These calculated values have been blurred a little, so none is exact.

In the case of Be incorporated on Ge or Si sites at the boundary between the Si0.75Ge0.25 layer and the underlying Si(001) (1.69×10¹⁴ per cm²) (remark: the alloy is an ordered stand-in), the interfacial segregation energy relative to bulk Si0.75Ge0.25 from approximate HSE06 hybrid DFT is about 0.06 eV.
Estimated segregation energy normalized by the number of defects for a Σ = 13 (134) copper grain boundary with O inserted into interstice 1 (approximate r2SCAN meta-GGA): about -0.56 eV.
The n-type SBH for Ga2O3(10-11) (R-3c) with a ZrTe(10-11) (P-6m2) overlayer (remark: this method failed a lab check: a barrier's change between two metals on one substrate), according to approximate r2SCAN+rVV10 with HSE06 band edges, is about -0.1 eV.
Note that the approximate HSE06 hybrid DFT binding energy (energy cost of separating the pair) for neutral defects for substitutional F on the O site paired with an O vacancy defect (FO–VO) in rhombohedral perovskite AlLaO3 is about -0.59 eV.
The conduction-band offset (LaOBr minus YOBr) for a LaOBr/YOBr heterobilayer, according to approximate r2SCAN+rVV10 with HSE06 band edges, is -0.58 eV.
Question: For the boron impurity in an open-volume site of an amorphous Ti0.50(Si,Ge)0.50 contact film on Si0.5Ge0.5 (site 2, empty coordination shell, sample 12), what is the ΦBn shift in approximate r2SCAN (Ansatz, unrelaxed)? Answer: -0.18 eV.
The entry for the interface of Ge on Si0.25Ge0.75(001) (remark: the alloy is an ordered stand-in) records the approximate HSE06 hybrid DFT conduction-band offset (Ge minus Si0.25Ge0.75) as 0.05 eV.
With approximate r2SCAN meta-GGA, the lowest energy found at a separation of 4.36 Å relative to the nearest-neighbor pair (charge state +4) for S on C's site next to S on C's site in 4H-SiC (P63mc) (remark: S_C–S_C(+4) may not be converged) is about -0.52 eV.
Approximate r2SCAN meta-GGA predicts the 3D migration energy barrier Em for vanadium migration by the vacancy mechanism in Mo (Im-3m, bcc, on Mo's site, paired with a vacancy of Mo) to be about 1.41 eV.
Our approximate HSE06 hybrid DFT estimate of the binding energy (energy cost of separating the pair) for neutral defects for substitutional Sn on the Ga site paired with H at an interstitial site (Sn_Ga–H_i) in GaN is about 1.45 eV.
According to approximate r2SCAN+rVV10 with HSE06 band edges, the valence-band offset (CaNb2O4 minus Cu2ZnGeTe4) for CaNb2O4(100) (Pbcm) on top of Cu2ZnGeTe4(100) (I-4) equals -0.24 eV.
Applied to interstitial Sn diffusion in hexagonal BN (P6_3/mmc, neutral, unpaired electrons: 2), approximate HSE06 hybrid DFT gives the 2D migration barrier in the (0 0 1) plane as about 0.21 eV.
We consider migration of the As_N–Vac_N pair in zinc-blende BN (F-43m, +1 charge state), for which the approximate r2SCAN meta-GGA 3D migration energy barrier Em is about 7.7 eV.
Result for Co migration by the interstitial mechanism in MoS2 (P63/mmc, bulk 2H, charge +1, unpaired electrons: 2), approximate r2SCAN meta-GGA level, 2D migration barrier in the (0 0 1) plane: 0.34 eV.
For HfSiO4(110) (I4_1/amd) on top of Ba3P4(100) (Fdd2), we find the approximate r2SCAN+rVV10 with HSE06 band edges conduction-band offset (HfSiO4 minus Ba3P4) to be 1.60 eV.
